Ba3B6Te10W6S26 (space group Pca21, No. 29) | ML-r2SCAN+rVV10 | mh*: 3.05 m₀
CoYS (space group P213) | ML-r2SCAN, without spin-orbit coupling, averaged at 300 K, over all directions | average hole effective mass: 2.10 m₀
Ga3RhO6 (space group R3, No. 146) | ML-r2SCAN+rVV10 | mh*: 3.9 m₀
CuMnInO4 (space group P2/m, No. 10) | ML-r2SCAN+U | mh*: 2.76 m₀
AgCdO3 (space group Pnn2, No. 34) | ML-DFT-r2SCAN | mh*: 2.84 m₀
Li2NiOF2 (space group P4/nmm, No. 129) | ML-r2SCAN+rVV10 | mh*: 1.71 m₀
PrBTe3 (space group Pna21, No. 33) | ML-DFT-r2SCAN | mh*: 0.93 m₀
Ca4ZnF10 (space group R-3m, No. 166) | ML-DFT-r2SCAN | mh*: 4.8 m₀
Fe5Sn6B6Cl4O19 (space group P-1, No. 2) | ML-r2SCAN+U | mh*: 20.2 m₀
Mg4GaPTe4 (space group P21, No. 4), carriers: holes | ML-HSE06 with spin-orbit coupling where it matters, averaged at 300 K, over all directions | HSE06 mean hole effective mass mh*: 0.91 m₀
K2PbSc2O6 (space group C2/m, No. 12) | ML-DFT-r2SCAN | mh*: 3.4 m₀
Rb4K2Be2O5 (space group C2/m) | ML-DFT-r2SCAN | mh*: 14.0 m₀
zircon-type yttrium orthovanadate | an ML model of a calculation of effective masses (r2SCAN on HSE06's structure, without spin-orbit coupling) | average hole effective mass: 4.0 m₀
Rb4HgPb4S6O25 (space group Pnma) | ML-DFT-r2SCAN | mh*: 7.7 m₀
Dy2O2(WO4) (space group C2/c) | ML-DFT-r2SCAN | mh*: 2.31 m₀
LaCuW2O8 (space group P-1, No. 2) | ML-DFT-r2SCAN | mh*: 4.5 m₀
RbGa3BiPO9 (space group Pbcn, No. 60) | ML-r2SCAN+rVV10 | mh*: 9.4 m₀
CaCrH5 (space group Pnma) | ML-DFT-r2SCAN | mh*: 4.1 m₀
LiSrSc3N4 (space group P-1, No. 2) | ML-DFT-r2SCAN | mh*: 1.94 m₀
SrCaO2 (space group P4/mmm) | ML-DFT-r2SCAN | mh*: 1.21 m₀
ordered MgTe0.75S0.25 (space group R3m, No. 160) | ML-r2SCAN+rVV10 | mh*: 0.94 m₀
C18H16BrNO4 (space group P21, No. 4) | ML-r2SCAN+rVV10 | mh*: 11.0 m₀
BaZnBe2(BO3)2Cl2 (space group P-3, No. 147) | ML-DFT-r2SCAN | mh*: 2.92 m₀
ordered Sr3Sn0.125Ge0.875O5 (space group Imm2, No. 44) | ML-DFT-r2SCAN | mh*: 5.9 m₀